# Estimates from a network trained on simulations for known or invented materials

(001)-oriented Hf4Rh2IrIn surface (I-4m2, No. 119) by ML-r2SCAN meta-GGA -> surface formation energy 1.70 J/m^2
(0001)-oriented Sr2CdSe3 surface (P-3m1, No. 164) by ML-r2SCAN meta-GGA -> surface formation energy 0.41 J/m^2
(110)-oriented SmFeB4 surface (Pbam, No. 55) by ML-r2SCAN meta-GGA -> surface formation energy 2.40 J/m^2
(211)-oriented MnZn surface (Pm-3m, No. 221) by ML-r2SCAN meta-GGA -> surface formation energy 1.56 J/m^2